Neural-network predictions for materials that may not exist:

CaHgO2 (101) (I-42d), from the bulk band edges / ML-DFT-HSE06 / IP 5.57 eV
MnRb3F7 (100) (P4/mbm), from the bulk band edges / ML-r2SCAN+U / IP 6.50 eV